These calculated values have been blurred a little, so none is exact

Calculations on a pair made of nitrogen replacing oxygen and silicon replacing hafnium (N_{O}–Si_{Hf}) in o-hafnium dioxide (space group No. 29) with approximate HSE yield a binding energy (positive if they attract) (N_O(+1) + Si_Hf(0) → N_O–Si_Hf(+1)) of 1.64 eV.